Rough figures, taken from calculations and perturbed at random

## wurtzite GaN (P63mc), Ca on Ga's site next to a vacancy of N
approximate HSE06 results
transition level ε(1+/0) measured from the VBM: 0.91 eV

## gallium phosphide, defect pair of substitutional Cd on the Ga site and substitutional Mg on the Ga site
approximate HSE06 results
transition level ε(1-/2-) measured from the VBM: 0.43 eV

## A-type lanthana, defect pair of substitutional Hf on the La site and H at an interstitial site
approximate HSE06 results
transition level ε(2+/0) measured from the VBM: 3.61 eV

## diamond cubic Si (Fd-3m), Zn on Si's site next to interstitial Na
approximate HSE06 results
transition level ε(0/1-) measured from the VBM: 0.56 eV

## monoclinic hafnia, defect pair of substitutional In on the Hf site and substitutional Sr on the Hf site
approximate HSE06 results
remark: the host may rearrange around In_Hf–Sr_Hf(0); the host may rearrange around In_Hf–Sr_Hf(-1)
transition level ε(0/1-) measured from the VBM: 0.98 eV

## Si2N2O (Cmc21), B on Si's site next to F on O's site
approximate HSE06 results
remark: B_Si–F_O(-2) is lower with its parts further apart; the host may rearrange around B_Si–F_O(-2)
transition level ε(0/2-) measured from the VBM: 6.08 eV

## monoclinic zirconium dioxide, defect pair of substitutional C on the O site and substitutional Ti on the Zr site
approximate HSE06 results
transition level ε(4+/2+) measured from the VBM: 3.12 eV

## ordered Hf0.5Zr0.5O2 (Pc, monoclinic), substitutional Y on the Zr site, ordered alloy structure
approximate HSE06 results
transition level ε(0/1-) measured from the VBM: 0.67 eV

## monoclinic gallium(III) oxide, defect pair of substitutional Fe on the Ga site and substitutional Li on the Ga site
approximate HSE06 results
transition level ε(2+/1+) measured from the VBM: 1.38 eV

## cubic scandia, defect pair of substitutional Mg on the Sc site and a Sc monovacancy
approximate HSE06 results
remark: Mg_Sc–v_Sc(+1) can rearrange into a lower defect; the host may rearrange around Mg_Sc–v_Sc(+1)
transition level ε(1+/0) measured from the VBM: 0.73 eV

## molybdenite (molybdenum disulphide) (P6_3/mmc, hexagonal), defect pair of substitutional Cl on the S site and substitutional N on the S site
approximate HSE06 results
transition level ε(0/1-) measured from the VBM: 1.63 eV

## zinc blende Si0.5Ge0.5, defect pair of substitutional C on the Si site and substitutional P on the Ge site, ordered alloy structure
approximate HSE06 results
remark: C_Si–P_Ge(+1) can rearrange into a lower defect; C_Si–P_Ge(0) can rearrange into a lower defect
transition level ε(1+/0) measured from the VBM: 0.94 eV

## beta-silicon nitride, defect pair of a Si-on-N antisite defect and substitutional Ti on the Si site
approximate HSE06 results
transition level ε(2+/1+) measured from the VBM: 1.69 eV

## 2H-tungsten diselenide (P6_3/mmc, hexagonal), defect pair of substitutional Mo on the W site and a W monovacancy
approximate HSE06 results
transition level ε(0/1-) measured from the VBM: 1.29 eV

## boron nitride (F-43m, cubic), defect pair of substitutional Si on the B site and H at an interstitial site
approximate HSE06 results
transition level ε(2+/0) measured from the VBM: 2.09 eV

## cubic yttria, defect pair of substitutional Hf on the Y site and an Y monovacancy
approximate HSE06 results
remark: the host may rearrange around Hf_Y–v_Y(+2); the host may rearrange around Hf_Y–v_Y(+1)
transition level ε(2+/1+) measured from the VBM: 1.05 eV

## alpha-Al2O3 (R-3c), C on Al's site next to Mg on Al's site
approximate HSE06 results
remark: C_Al–Mg_Al(-5) has rearranged away from the named sites; the host may rearrange around C_Al–Mg_Al(-5); some electrons of C_Al–Mg_Al(-5) may be the host's own; C_Al–Mg_Al(-5) may not be converged; C_Al–Mg_Al(-6) can rearrange into a lower defect; C_Al–Mg_Al(-6) has rearranged away from the named sites; the host may rearrange around C_Al–Mg_Al(-6); some electrons of C_Al–Mg_Al(-6) may be the host's own; C_Al–Mg_Al(-6) may not be converged
transition level ε(5-/6-) measured from the VBM: 7.93 eV

## rhombohedral perovskite LAO, defect pair of substitutional Ca on the La site and substitutional Sr on the La site
approximate HSE06 results
transition level ε(1-/2-) measured from the VBM: 0.36 eV

## cubic indium(III) oxide, defect pair of substitutional C on the O site and H at an interstitial site
approximate HSE06 results
remark: the host may rearrange around C_O–H_i(+5); C_O–H_i(+5) may not be converged; the host may rearrange around C_O–H_i(+3)
transition level ε(5+/3+) measured from the VBM: 2.17 eV

## aluminum nitride, substitutional Li on the Al site
approximate HSE06 results
transition level ε(1-/2-) measured from the VBM: 1.76 eV

## 4H-silicon carbide, defect pair of substitutional Al on the Si site and substitutional Mg on the Si site
approximate HSE06 results
transition level ε(1-/2-) measured from the VBM: 1.13 eV

## hafnon (hafnium silicate), defect pair of substitutional Ti on the Hf site and substitutional Y on the Hf site
approximate HSE06 results
transition level ε(1+/0) measured from the VBM: 0.7 eV

## IGZO (P2/m, monoclinic), defect pair of substitutional N on the O site and an O monovacancy, ordered alloy structure
approximate HSE06 results
transition level ε(2+/1+) measured from the VBM: 1.73 eV

## anatase titanium dioxide (I4_1/amd, tetragonal), substitutional Y on the Ti site
approximate HSE06 results
remark: the host may rearrange around Y_Ti(+1)
transition level ε(1+/0) measured from the VBM: 0.45 eV